Estimated by a model fitted to DFT

surrogate HSE06 gives Zn on Ca's site next to interstitial Ni in CaF2 (Fm-3m) a binding energy (positive if they attract) (Zn_Ca(0) + Ni_i(+1) → Zn_Ca–Ni_i(+1)) of 0.68 eV.
ML-estimated HSE06 gives a V_Te vacancy beside substitutional Ta on the Cd sublattice in zinc-blende CdTe (F-43m) a binding energy (positive if they attract) (Ta_Cd(+1) + v_Te(0) → Ta_Cd–v_Te(+1)) of 0.18 eV.